| compound | symmetry | system | functional | remark | result |
|---|---|---|---|---|---|
| single-layer WSe2 supported on AuAl2 (111) | - | - | ML-r²SCAN+rVV10 | - | unrelaxed interfacial cleavage energy 0.5 J m⁻² |
| a-Si0.66Al0.34O1.377N0.302 | - | - | an ML model of a learned potential | - | density ρ 2.6 g/cm³ |
| Zr2Ni2As3 | #12 | - | ML-r2SCAN | - | bulk elastic modulus 136 GPa |
| HfNTe | #59 | (0 0 1)-oriented surface | an ML model of the study of adsorption in HSE06 (starting from r²SCAN's structures) | - | E_ads(H) from HSE06 0.6 eV |
| InSn2Cd | #122 | - | ML-LDA | - | elastic shear modulus 8 GPa |
| Ag3SnCl7 | Cm | - | ML-r2SCAN | - | static dielectric constant κ 8 |
| ZnS0.25Se0.6875Te0.0625/In0.25Al0.75As0.9375P0.0625 heterostructure, (001) orientation, at the in-plane lattice constant of GaAs | - | - | ML-HSE06 + spin-orbit coupling | this method failed a lab check | barrier height for holes going from ZnS0.25Se0.6875Te0.0625 to In0.25Al0.75As0.9375P0.0625 -0.6 eV |
| Sc2MnRh3Ge4 | #115 | neutral missing Sc atom, Sc-rich | ML-r2SCAN | - | defect formation energy 3.4 eV |